Properties predicted by machine learning for possibly hypothetical materials:

With ML-r2SCAN+rVV10, we obtain for Mg3ZnS4 (P-43m) (remark: without LO-TO splitting) an ω_max(Γ) of 356 1/cm.
Calculations on cubic ordered In0.5Al1.5Te3 (I-43m, cubic) with ML-DFT-r2SCAN (remark: without LO-TO splitting) yield an ω_max(Γ) of 349 1/cm.
Calculations on triclinic Hg2Mo2O7 (P-1, triclinic) with ML-DFT-r2SCAN (remark: without LO-TO splitting) yield an ω_max(Γ) of 952 1/cm.
Calculations on orthorhombic NaBeAs3O6 (Pna2_1, orthorhombic) with ML-DFT-r2SCAN (remark: without LO-TO splitting) yield an ω_max(Γ) of 999 1/cm.
With ML-r2SCAN+rVV10, we obtain for trigonal Mg3Si2TeO6 (P-3, trigonal) (remark: without LO-TO splitting) an ω_max(Γ) of 1012 1/cm.
With ML-DFT-r2SCAN, we obtain for Zn2HfF8 (C2/m) (remark: without LO-TO splitting) an ω_max(Γ) of 611 1/cm.
With ML-DFT-r2SCAN, we obtain for monoclinic Zn3As2O6 (Cm, monoclinic) (remark: without LO-TO splitting) an ω_max(Γ) of 814 1/cm.
With ML-DFT-r2SCAN, we obtain for hexagonal BaZn2 (P6_3/mmc, hexagonal) (remark: without LO-TO splitting) an ω_max(Γ) of 156 1/cm.
With ML-r2SCAN+rVV10, we obtain for monoclinic Cu2FeSnS4 (Pc, monoclinic) (remark: without LO-TO splitting) an ω_max(Γ) of 348 1/cm.
With ML-r2SCANh, we obtain for Cs6Li2ScCd2F15 (C2/c) (remark: without LO-TO splitting) an ω_max(Γ) of 544 1/cm.
Calculations on In2Rh2O7 (C2/m) with ML-r2SCAN+U (remark: without LO-TO splitting) yield an ω_max(Γ) of 747 1/cm.
With ML-DFT-r2SCAN, we obtain for orthorhombic Mg3BeO4 (Cmmm, orthorhombic) (remark: without LO-TO splitting) an ω_max(Γ) of 725 1/cm.